Estimates, from a fitted model

# ML-estimated Youngs modulus [gigapascals]; ML-estimated heat conductivity [W/(m K)]; ML-estimated melting point [K]; ML-estimated atomic volume Ω [Å³]
Fe3 Nd2 Ni9 P7: 209 4.08 1500 13.05
Gd2 O7 Sc2 Sr1: 201 1.85 2400 13.31
Al5 Co4 Pt1 (#221): 237 48.1 1800 12.32
Ti0.75V0.25C: 476 30.8 3000 10.08
C1 Fe1 Hf1 O1: 249 7.6 2100 11.29
Nb0.34Cr2.66 (Fd-3m): 273 31.2 2000 12.64
Fe0.59Cu0.41: 146 55 1300 12.13
Mo2AlC: 280 27.5 2200 12.98
H3 N3 Sn2 Ti2: 85 13.1 950 12.59
N3 Nb3 Ti7 Zr7: 178 18.5 1800 17.27
ZrSnO4: 234 11.7 2300 11.81
ZnNi2Sb2Ru: 144 16.0 1200 16.38
Si0.38Ge0.62: 136 59 1300 21.6
NiGa2.2Ge0.8: 133 35.0 860 15.23
Zr0.9Y0.1O1.926: 215 2.93 2400 11.64
C2 La1 O6 Rb1: 61 1.50 1300 14.16
ZrN0.6O0.4: 315 27.3 2800 12.10
Si1 Sn1 Zr2: 174 22.8 2100 20.0
Co5 Sc1: 179 29.9 1600 12.88
C1 Ga5 Hf1 Mo1 Nb1 Ti1: 218 9.8 1800 15.25
Al3 Pb1: 51 37.2 680 20.8
Cu2 Re1: 232 41.4 1600 12.82
Bi1 Si1: 46.9 10.8 790 27.8
LaNb0.95Ta0.05O4: 120 2.58 1900 13.87